Estimates for ideal, clean interfaces

## orthorhombic Ta3I7(001) covered by cubic ZrW2(100)
surrogate r2SCAN+rVV10 results
remark: this method failed a lab check: work of separation
work of separation per unit area: 1.06 J/m2

## rhombohedral Sb2Te2Se(0001) covered by cubic Mo(110)
surrogate r2SCAN+rVV10 results
remark: this method failed a lab check: work of separation
work of separation per unit area: 1.7 J/m2

## P-6m2 LiPd(10-11) on Pm-3m ScRh3(111)
surrogate r2SCAN+rVV10 results
work of separation per unit area: 3 J/m2

## cubic ZrN(100) covered by cubic PrMg(110)
surrogate r2SCAN+rVV10 results
work of separation per unit area: 1.89 J/m2

## P42/mnm GeO2(100) on P-3m1 SrMg2As2(10-11)
surrogate r2SCAN+rVV10 results
work of separation per unit area: 0.71 J/m2

## I4/mmm Sr4As2O(001) on I4/mmm Cs2HgO2(001)
surrogate r2SCAN+rVV10 results
work of separation per unit area: 0.5 J/m2

## cubic Ge(110) covered by tetragonal Cu2ZnSiTe4(110)
surrogate r2SCAN+rVV10 results
work of separation per unit area: 1.08 J/m2

## P6/mmm ThNi2(10-11) on I4/mcm Pt3Ge(112)
surrogate r2SCAN+rVV10 results
work of separation per unit area: 3.72 J/m2

## cubic SrMnO3(111) covered by hexagonal AlTi4N3(0001)
surrogate r2SCAN+rVV10 results
remark: this method failed a lab check: work of separation
work of separation per unit area: 4.69 J/m2

## Ru(0001)/YSi(010) interface
surrogate r2SCAN+rVV10 results
remark: this method has passed no lab check, and failed one on pairs that react
interface separation energy: 3.01 J/m2

## P63/mcm Zr5Si3(10-10) on P42/mnm SnO2(110)
surrogate r2SCAN+rVV10 results
remark: this method failed a lab check: work of separation
work of separation per unit area: 3.31 J/m2

## P63/mmc AlTi4N3(0001) on P42/nmc ZrO2(100)
surrogate r2SCAN+rVV10 results
remark: this method failed a lab check: work of separation
work of separation per unit area: 2.54 J/m2

## Pm-3m NdZn(111) on R-3m RbTbS2(10-14)
surrogate r2SCAN+rVV10 results
remark: this method failed a lab check: work of separation
work of separation per unit area: 1.31 J/m2

## hexagonal Ti3AlC2(0001) covered by hexagonal LaZn5(10-10)
surrogate r2SCAN+rVV10 results
work of separation per unit area: 3.46 J/m2

## trigonal AgScSe2(10-14) covered by tetragonal Gd2BiO2(001)
surrogate r2SCAN+rVV10 results
remark: this method failed a lab check: work of separation
work of separation per unit area: 2.11 J/m2

## P-3m1 ZrTe2(0001) on R32 Ni3S2(10-11)
surrogate r2SCAN+rVV10 results
work of separation per unit area: 0.54 J/m2

## rhombohedral CaSnF6(11-20) covered by hexagonal Mg(10-10)
surrogate r2SCAN+rVV10 results
remark: this method failed a lab check: work of separation
work of separation per unit area: 2.45 J/m2

## cubic TiIr3(100) covered by monoclinic Ta2Se3(10-1)
surrogate r2SCAN+rVV10 results
work of separation per unit area: 2.08 J/m2

## cubic Rb2SnCl6(110) covered by rhombohedral LaSb5O12(10-14)
surrogate r2SCAN+rVV10 results
work of separation per unit area: 0.38 J/m2

## rhombohedral MgTiO3(01-12) covered by cubic Pt(111)
surrogate r2SCAN+rVV10 results
remark: this method failed a lab check: work of separation
work of separation per unit area: 1.64 J/m2

## trigonal CaCd2Sb2(01-11) covered by cubic Yb(110)
surrogate r2SCAN+rVV10 results
remark: this method failed a lab check: work of separation
work of separation per unit area: 1.66 J/m2

## R-3 Mo3Te4(10-11) on R-3c RhF3(01-12)
surrogate r2SCAN+rVV10 results
remark: this method failed a lab check: work of separation
work of separation per unit area: 1.11 J/m2

## orthorhombic PtSi(100) covered by cubic Li(110)
surrogate r2SCAN+rVV10 results
work of separation per unit area: 2.66 J/m2

## Fm-3m ScB12(110) on Pm-3m TbMg(110)
surrogate r2SCAN+rVV10 results
work of separation per unit area: 3.45 J/m2

## rhombohedral GeTe(11-20) covered by rhombohedral Pt3Te4(0001)
surrogate r2SCAN+rVV10 results
remark: this method failed a lab check: work of separation
work of separation per unit area: 0.44 J/m2

## cubic LaSb(100) covered by tetragonal IrO2(100)
surrogate r2SCAN+rVV10 results
work of separation per unit area: 2.49 J/m2

## Nb(110) on B-ended ScB2(0001) (aluminium diboride structure)
surrogate r2SCAN+rVV10 results
remark: this method has passed no lab check, and failed one on pairs that react
interface separation energy: 7.16 J/m2

## cubic PbF2(110) covered by orthorhombic Nd2S3(101)
surrogate r2SCAN+rVV10 results
work of separation per unit area: 0.85 J/m2

## P63/mcm Zr5Ge3(10-10) on Pm-3m CuAu3(110)
surrogate r2SCAN+rVV10 results
work of separation per unit area: 3.68 J/m2

## cubic PbF2(111) covered by hexagonal YCu5(10-10)
surrogate r2SCAN+rVV10 results
remark: this method failed a lab check: work of separation
work of separation per unit area: 1.38 J/m2

## I4/mcm Hf2Si(101) on Pnma BaI2(100)
surrogate r2SCAN+rVV10 results
remark: this method failed a lab check: work of separation
work of separation per unit area: 0.8 J/m2

## Y(0001)/OsB2(110) interface
surrogate r2SCAN+rVV10 results
remark: this method has passed no lab check, and failed one on pairs that react
interface separation energy: 4.14 J/m2